Crystal, Symmetry, System, Functional, Result
K in Ru at 900 K, -, -, ML-r2SCAN, free energy of grain boundary segregation -1.68 eV
cubic Li7ScPd12, Pm-3m, "neutral missing palladium atom, Pd-rich", ML-r2SCAN, formation enthalpy 0.77 eV